# Approximate values from a learned model for real and hypothetical materials (not first-principles results)

crystal; space group; functional; G [GPa]
Li3LaSe3; P-43m; ML-r²SCAN+rVV10; 21